Machine-learning estimates, not calculations

ML-estimated hybrid DFT (HSE06) predicts that an Y-for-Hf substitution neighboring a W-for-Hf substitution in Hf1 O2 (Pca21) (remark: shallow levels aren't counted) has an ε(2-/-) − E_v of 4.97 eV.